Estimates for ideal, clean interfaces

formula & functional & remark & work of separation [J m-2] \\
\hline
Al3Sc(111) on a NaF(110) substrate & ML-predicted r2SCAN+rVV10 & this method failed a lab check: a work of adhesion's change between two substrates & 0.66 \\
SrHg(110) [Pm-3m]/Ho(0001) [P63/mmc] interface & ML-predicted r2SCAN+rVV10 & - & 1.74 \\
Er(10-10) [P63/mmc]/Rb2PtS2(001) [Immm] interface & ML-predicted r2SCAN+rVV10 & this method failed a lab check: work of separation & 0.6 \\
Mo(111) [Im-3m]/LaTe(100) [Fm-3m] interface & ML-predicted r2SCAN+rVV10 & - & 1.86 \\
Cr3C(010) [Pnma]/Rh(111) [Fm-3m] interface & ML-predicted r2SCAN+rVV10 & - & 6.12 \\
Pd2Si(10-10) [P-62m]/AuZn(110) [Pm-3m] interface & ML-predicted r2SCAN+rVV10 & - & 2.62 \\
Pnma Ir2Si(100) on I4/mcm Mo2B(001) & ML-predicted r2SCAN+rVV10 & - & 5.44 \\
InAs(100) [F-43m]/KPrS2(10-14) [R-3m] interface & ML-predicted r2SCAN+rVV10 & - & 0.61 \\
NbRu(110) [P4/mmm]/Sr(10-11) [P63/mmc] interface & ML-predicted r2SCAN+rVV10 & - & 2.06 \\
ThGe(100) [Fm-3m]/SnO(001) [P4/nmm] interface & ML-predicted r2SCAN+rVV10 & this method failed a lab check: work of separation & 0.67 \\
NbGe2(0001) [P6222]/InP(111)B [F-43m] interface & ML-predicted r2SCAN+rVV10 & this method failed a lab check: work of separation & 1.77 \\
HfTe2(0001) [P-3m1]/NbAs2(20-1) [C2/m] interface & ML-predicted r2SCAN+rVV10 & - & 0.45 \\
Re(0001) [P63/mmc]/ScB2(11-20) [P6/mmm] interface & ML-predicted r2SCAN+rVV10 & - & 4.56 \\
TaN(10-11) [P-62m]/NiSi3P4(100) [I-42m] interface & ML-predicted r2SCAN+rVV10 & this method failed a lab check: work of separation & 2.36 \\
Nb(111) [Im-3m]/PaN(111) [Fm-3m] interface & ML-predicted r2SCAN+rVV10 & - & 3.69 \\
P4/nmm LaSF(001) on Pmc21 ScAlN2(110) [wurtzite (10-10)] & ML-predicted r2SCAN+rVV10 & - & 1.01 \\